Learned estimates of DFT results (not calculations).

| Compound | Symmetry | Case | Functional | Ionisation energy [eV] |
|---|---|---|---|---|
| Ag2GeS2Se | #36 | (100) surface, from the bulk band edges | ML-HSE06 | 6.01 |